| Formula | Space group | Functional | Result |
|---|---|---|---|
| La8Te6PtRh4 | C2/m | ML-r2SCAN+rVV10 | bulk modulus 68 GPa |
| Ga6SbIO14F2 | Imm2 | ML-DFT-r2SCAN | hole mass 4.0 m_e |